| Crystal | Space group | System | Theory | Result |
|---|---|---|---|---|
| K₂CdAu₄S₄ | No. 72 | - | ML-r²SCAN+rVV10 | lattice contribution to the thermal conductivity at 300 K (directional average, single isotope per element, r2SCAN + BTE) 0.61 W/mK |
| Li3CuO3 | P42/mnm | (101) surface | ML-r²SCAN+U | ionisation energy 4.98 eV |